Estimated by a model fitted to DFT

- wurtzite AlN (space group P63mc), empty Al lattice site adjacent to an extra Mn atom between lattice sites: surrogate HSE06 (remark: shallow levels aren't counted) ε(+1/0) referenced to the valence band edge 1.91 eV
- hafnon (HfSiO4), first-neighbour pair formed by a single B atom replacing Si and the Be_i defect: ML-estimated HSE06 binding energy (positive if they attract) (Fermi level at mid-gap) 2.03 eV
- 4H-SiC, nearest-neighbour configuration of the Na_i defect and P at a site normally held by Si: ML-HSE06 energy gain upon P_Si(+1) + Na_i(+1) → P_Si–Na_i(+2) -0.51 eV
- Hf0.5Zr0.5O2 in hafnia's polar orthorhombic form, with Hf and Zr in alternate (001) planes, vacancy left by a missing Hf atom with Al at a site normally held by Hf as its nearest neighbour: ML-predicted HSE06 (remark: shallow levels aren't counted) charge transition level (-3/-5) below the conduction band minimum 3.38 eV
- α-quartz SiO2, As on Si's site next to K on Si's site: estimated HSE06 pair binding energy for a Fermi level at the conduction band's bottom -2.81 eV
- monoclinic ZrO2, complex of a F atom occupying an O site and an extra, interstitial Cl atom: ML-predicted HSE06 (remark: shallow levels aren't counted) +1/0 level relative to the VBM 3.2 eV
- zinc-blende GaSb (space group F-43m), K_Ga substitution beside Ge substituting for Ga: surrogate HSE06 (remark: shallow levels aren't counted) energy of the +1/0 transition above the valence band top 0.07 eV
- GeO2 (space group P3121), interstitial Bi atoms in charge state +1, α-quartz: surrogate r2SCAN migration energy 0.86 eV